# Output of a DFT surrogate for known or invented materials (not first-principles results)

Q: What does ML-r2SCAN+rVV10 with HSE06 band edges give for a S vacancy in Hf2Se3S [Pmn2_1] (growth conditions most conducive to defect formation) (remark: further charges may be stable)?
A: The midgap formation energy is 1.4 eV.

Task: estimate the ML-r2SCAN meta-GGA result for a neutral Al vacancy in NiAuAl2 intermetallic [P4/mmm] (aluminum chemical potential at its upper limit).
Answer: E_f 0.5 eV

Task: estimate the ML-r2SCAN meta-GGA result for Rh and In on each other's sites in In8PdRh3 [Pm] (charge: 0).
Answer: close anti-site pair energy 1.9 eV

Q: What does ML-r2SCAN meta-GGA give for amorphous Si48Al43Ni9 oxide (remark: a learned potential made the glass)?
A: The εs is 5.9.